compound & space group & system & functional & formation energy [eV] \\
\hline
K2Cd3F8 & C2/m & neutral Cd vacancy, Cd-rich & ML-r2SCAN meta-GGA & 7.70 \\
TiV$_3$C & Pnma, #62 & neutral missing vanadium atom (Va$_{V}$), vanadium chemical potential at its upper limit & ML-r2SCAN meta-GGA & 3.03 \\
CaPd5P2 & Immm & neutral Pd vacancy, Pd-rich & ML-r2SCAN meta-GGA & 1.04 \\
Y$_3$Ga$_2$Ge$_2$ & Immm, #71 & neutral missing germanium atom (v$_{Ge}$), germanium chemical potential at its upper limit & ML-r2SCAN meta-GGA & 2.47 \\
TiPN$_2$ & P4/mmm, #123 & neutral missing phosphorus atom (v$_{P}$), phosphorus chemical potential at its upper limit & ML-r2SCAN meta-GGA & -0.78 \\
YAuIn & P$\bar{6}$2m, #189 & neutral missing gold atom (v$_{Au}$), gold chemical potential at its upper limit & ML-r2SCAN meta-GGA & 1.98 \\
Fr$_2$K$_3$RbTe$_6$Se$_3$ & Cmc2$_1$, #36 & neutral missing rubidium atom (v$_{Rb}$), rubidium chemical potential at its upper limit & ML-r2SCAN+rVV10 & 3.44 \\
TcY$_4$S$_8$ & F$\bar{4}$3m, #216 & neutral missing sulfur atom (v$_{S}$), sulfur chemical potential at its upper limit & ML-r2SCAN meta-GGA & 2.95 \\
Bi$_2$SiS$_5$ & I4/mmm, #139 & neutral missing bismuth atom (v$_{Bi}$), bismuth chemical potential at its upper limit & ML-r2SCAN meta-GGA & 1.72 \\
HfPd$_2$Cu$_2$ & I4/mmm, #139 & neutral missing hafnium atom (v$_{Hf}$), hafnium chemical potential at its upper limit & ML-r2SCAN meta-GGA & 3.27 \\
CsHo$_3$Te$_5$ & P1, #1 & neutral missing cesium atom (v$_{Cs}$), cesium chemical potential at its upper limit & ML-r2SCAN meta-GGA & 3.06 \\
CaV2O6 & C2/c & neutral V vacancy, V-rich & ML-r2SCAN meta-GGA & 11.57 \\
Cd4MgS5 & R3m & neutral Cd vacancy, Cd-rich & ML-r2SCAN meta-GGA & 4.22 \\
CoRh2 & Cmce & neutral Rh vacancy, Rh-rich & ML-r2SCAN meta-GGA & 1.71 \\
Au$_3$As$_4$ & R$\bar{3}$, #148 & neutral missing gold atom (v$_{Au}$), gold chemical potential at its upper limit & ML-r2SCAN meta-GGA & 0.72 \\
double perovskite La$_2$MgZrO$_6$ & - & neutral missing oxygen atom (v$_{O}$), oxygen chemical potential at its upper limit & ML-HSE06 hybrid DFT & 6.85 \\
Sr$_3$La$_3$Si$_4$Ir$_4$N$_6$ & I4/mmm, #139 & neutral missing nitrogen atom (v$_{N}$), nitrogen chemical potential at its upper limit & ML-DFT (PBEsol) & 2.03 \\
HfNb$_5$C$_6$ & C2/m, #12 & neutral missing carbon atom (v$_{C}$), carbon chemical potential at its upper limit & ML-r2SCAN meta-GGA & 0.22 \\
Sc4Rh3Sn & Amm2 & neutral Rh vacancy, Rh-rich & ML-r2SCAN meta-GGA & 1.71 \\
MgTe$_3$MoO$_{10}$ & Pm, #6 & neutral missing oxygen atom (v$_{O}$), oxygen chemical potential at its upper limit & ML-r2SCAN+U & 2.76 \\
RbBa$_7$Zr$_8$O$_{24}$ & Pm$\bar{3}$m, #221 & neutral missing oxygen atom (v$_{O}$), oxygen chemical potential at its upper limit & ML-r2SCAN meta-GGA & 0.25 \\
La4SnAs2Se & P2/m & neutral Se vacancy, Se-rich & ML-r2SCAN+rVV10 & 5.25 \\
Cu2MgSiSeS3 & Cm & neutral Cu vacancy, Cu-rich & ML-r2SCAN meta-GGA & 0.57 \\
AlAs & F-43m & neutral As vacancy, As-rich & ML-r2SCAN+rVV10 & 4.74 \\